Values estimated by a neural network for real and hypothetical materials

Within ML-r²SCAN+rVV10 with HSE06 band edges, 1L-Bi$_2$Te$_3$ on a TaS$_2$ electrode (remark: this method failed a lab check) is found to have an E$_c$ − E$_F$ at the interface of 0.5 eV.
Within ML-r²SCAN+rVV10 with HSE06 band edges, monolayer HfS2 on Hf(10-10) (remark: this method failed a lab check) is found to have an E$_c$ − E$_F$ at the interface of 0.5 eV.
Within ML-r²SCAN+rVV10 with HSE06 band edges, monolayer WSSe (Se side down) on Ag(111) (remark: this method failed a lab check) is found to have an E$_c$ − E$_F$ at the interface of 0.7 eV.
Within ML-r²SCAN+rVV10 with HSE06 band edges, 1L-MoSe$_2$ on a Bi(0001) electrode (remark: this method failed a lab check) is found to have an E$_c$ − E$_F$ at the interface of 0.3 eV.
monolayer MoTe2 on Rh(100) was studied in ML-r²SCAN+rVV10 with HSE06 band edges (remark: this method failed a lab check), where its E$_c$ − E$_F$ at the interface equals 0.8 eV.
monolayer Bi2Te3 on Ti(0001) was studied in ML-r²SCAN+rVV10 with HSE06 band edges (remark: this method failed a lab check), where its E$_c$ − E$_F$ at the interface equals -0.6 eV.
Within ML-r²SCAN+rVV10 with HSE06 band edges, 1L-ZrS$_3$ on a HfN(100) electrode (remark: this method failed a lab check) is found to have an E$_c$ − E$_F$ at the interface of 0.1 eV.
Within ML-r²SCAN+rVV10 with HSE06 band edges, monolayer SnSe2 on As(01-12) (remark: this method failed a lab check) is found to have an E$_c$ − E$_F$ at the interface of 0.1 eV.